Surrogate-model predictions

When the F_O-Mn_La pair in rhombohedral LaAlO3 is calculated with ML-HSE06 (remark: shallow levels aren't counted), the position of the 0/-1 level above the VBM is 4.63 eV. When scandium substituting for hafnium paired with a chromium interstitial in Hf0.5Zr0.5O2 in hafnia's polar orthorhombic form, with Hf and Zr in alternate (001) planes is calculated with estimated HSE06 (remark: shallow levels aren't counted), the 0/-1 charge-state transition energy above the VBM is 4 eV. When the nearest-neighbour pair of the Nb_Ga substitutional defect and Zr on the Ga sublattice in β-Ga2O3 is calculated with estimated HSE06 (remark: shallow levels aren't counted), the thermodynamic charge transition level (+2/+1) from the valence band is 3.17 eV. When Mo on Si's site next to a vacancy of Si in silicon is calculated with surrogate HSE06 (remark: shallow levels aren't counted), the transition level above valence band (+1/0) is 0.28 eV. When the nearest-neighbour pair of an empty Ti lattice site and substitutional Sb on the Ti site in anatase TiO2 in I41/amd is calculated with ML-HSE06 (remark: shallow levels aren't counted), the +2/+1 thermodynamic level (from VBM) is 0.78 eV. When the Li_Si-Te_N pair in β-Si3N4 is calculated with surrogate HSE06 (remark: shallow levels aren't counted), the transition level above valence band (+3/+2) is 0.27 eV. When C on O's site next to Si on Ge's site in rutile GeO2 is calculated with ML-predicted HSE06 (remark: shallow levels aren't counted), the transition level above valence band (0/-1) is 2.45 eV. When an antimony atom occupying a boron site next to titanium on the boron site in cubic BN is calculated with ML-HSE06 (remark: shallow levels aren't counted), the ε(+1/0) − E_V is 4.07 eV. When the Lu_Hf substitutional defect immediately neighbouring Cr at an interstitial site in monoclinic HfO2 is calculated with ML-predicted HSE06 (remark: shallow levels aren't counted), the +2/+1 charge-state transition energy above the VBM is 2.4 eV. We ran estimated HSE06 on a vacancy of Zn next to interstitial Co in wurtzite ZnO (remark: shallow levels aren't counted) and found that its transition level above valence band (+2/+1) is 0.08 eV. When the nearest-neighbour configuration of one Ti atom in place of a host Si atom and Mg occupying one C site in 4H-SiC is calculated with ML-estimated HSE06 (remark: shallow levels aren't counted), the E(+1/0) − E_VBM is 0.94 eV. When Mg on Al's site next to Mo on Al's site in α-Al2O3 is calculated with surrogate HSE06 (remark: shallow levels aren't counted), the position of the +1/0 level above the VBM is 3.1 eV. When a cobalt interstitial next to an oxygen interstitial in monoclinic ZrO2 is calculated with surrogate HSE06 (remark: shallow levels aren't counted), the +2/0 thermodynamic level (from VBM) is 1.94 eV. We ran estimated HSE06 on the Sn_Si-V_O complex in quartz (SiO2) in P3221 (remark: shallow levels aren't counted) and found that its thermodynamic -1/-2 level above the valence band is 7.49 eV. When an Y atom occupying a Mg site beside substitutional B on the Mg sublattice in rock-salt MgO is calculated with ML-predicted HSE06 (remark: shallow levels aren't counted), the thermodynamic charge transition level (-1/-2) from the valence band is 6.39 eV. We ran ML-predicted HSE06 on the Zr_Ga-Cu_i pair in zinc-blende GaP in F-43m (remark: shallow levels aren't counted) and found that its transition level above valence band (+2/+1) is 1.39 eV. When Pt substituting for C next to substitutional Mg on the C site in diamond is calculated with ML-estimated HSE06 (remark: shallow levels aren't counted), the (+2/+1) level measured from the valence band maximum is 0.42 eV. When B on Ga's site next to interstitial vanadium (V, which isn't a vacancy) in wurtzite GaN in P63mc is calculated with ML-predicted HSE06 (remark: shallow levels aren't counted), the E(+3/+2) - E_VBM is 1.51 eV. When Ga on the Mo sublattice directly beside Al on the Mo sublattice in 2H-MoS2 in P63/mmc is calculated with ML-predicted HSE06 (remark: shallow levels aren't counted), the position of the -1/-2 level above the VBM is 0.48 eV. When Sr on Hf's site next to a vacancy of Hf in hafnon, HfSiO4 is calculated with ML-estimated HSE06 (remark: shallow levels aren't counted), the transition level above valence band (-4/-6) is 2.88 eV. When a complex of Li on the Sc sublattice and Cu at an interstitial site at nearest-neighbour separation in bixbyite Sc2O3 is calculated with ML-estimated HSE06 (remark: shallow levels aren't counted), the transition level above valence band (+1/0) is 1.16 eV.